Predictions of a model fitted to DFT for real and hypothetical materials

Compound & Symmetry & System & Method & Remark & Result \\
\hline
Zr2Cu2Si & P63/m & (11-20) surface & ML-r2SCAN & - & surface energy per unit area 2.0 J m⁻² \\
In$_{3}$Mo$_{2}$S$_{7}$ & P$\bar{6}$, no. 174 & - & ML-r2SCANh & - & E$_{f}$ -0.8 eV per atom \\
In$_{7}$AlP$_{8}$ & F$\bar{4}$3m, no. 216 & indium antisite on the aluminum site, growth conditions giving the lowest defect formation energy & ML-r2SCAN with HSE06 band edges & further charges may be stable & formation energy (E$_{F}$ = E$_{g}$/2) -0.1 eV \\
Fm-3m Ag(110) on I-42d AgAlS2(101) & - & - & ML-r2SCAN+rVV10 with HSE06 band edges & this method failed a lab check & electron injection barrier 1.6 eV \\
GaV$_{3}$O$_{9}$ & C2/c, no. 15 & - & ML-r2SCAN & - & static dielectric constant ε$_{0}$ 9 \\
Cl$_{2}$NiP$_{2}$O$_{7}$ & C2/c, no. 15 & - & ML-r2SCAN+U & - & estimated energy gap 3.2 eV \\
Na$_{3}$Cu$_{2}$Ni$_{3}$Bi$_{3}$Au$_{6}$ & P$\bar{1}$, no. 2 & - & ML-r2SCAN & - & E$_{f}$ -0.1 eV per atom \\
SrRhReO6 & P312 & (0001) surface, from the bulk band edges & ML-HSE06 & - & IP 4.2 eV \\
interface of Al$_{x}$Ga$_{1-x}$As (x = 0.5625) with Si$_{1-x}$Ge$_{x}$ (x = 0.75), coherently strained to (001)-oriented Si & - & - & ML-HSE06+SOC & this method failed a lab check & hole barrier from the first layer into the second layer -0.7 eV \\
interface of Al$_{0.0625}$Ga$_{0.9375}$As$_{0.625}$P$_{0.375}$ with Al$_{x}$Ga$_{1-x}$As (x = 0.1875), coherently strained to (001)-oriented GaSb & - & - & ML-HSE06+SOC & this method failed a lab check & electron barrier from the first layer into the second layer 0.0 eV \\
I$\bar{4}$2d CuAlSe$_{2}$ (110)/Fd$\bar{3}$m Ge (110) stack, fit 2 & - & - & ML-r2SCAN+rVV10 with HSE06 band edges & - & hole barrier from the film into the substrate -1.3 eV \\
Hf2ZnAl5 & Pbam & - & ML-r2SCAN & - & E$_{f}$ -0.4 eV per atom \\